{"compound": "Ag₅Ga₆Mg₈RhSr₆", "space_group": "Imm2", "method": "ML-r²SCAN", "elastic shear modulus [GPa]": 20.1}
{"compound": "La₄SSe₂Si", "space_group": "P2/m", "method": "ML-r2SCAN+rVV10", "elastic shear modulus [GPa]": 40.5}
{"compound": "GeMg", "space_group": "I4₁/a", "method": "ML-r²SCAN", "elastic shear modulus [GPa]": 21.2}
{"compound": "PrNpBiO6", "space_group": "I4/mmm", "method": "ML-r²SCAN", "elastic shear modulus [GPa]": 50}
{"compound": "BTa₉W₄", "space_group": "P6₃/mmc", "method": "ML-r²SCAN", "elastic shear modulus [GPa]": 101}
{"compound": "Cs₁₀Hg₆Te₁₇Ti₃", "space_group": "Cm", "method": "ML-r2SCAN+rVV10", "elastic shear modulus [GPa]": 6.8}
{"compound": "Li2Ga4O7", "space_group": "I41cd", "method": "ML-r²SCAN", "elastic shear modulus [GPa]": 57}
{"compound": "Mn3BOsRu2C2", "space_group": "P-6m2", "method": "ML-r²SCAN", "elastic shear modulus [GPa]": 151}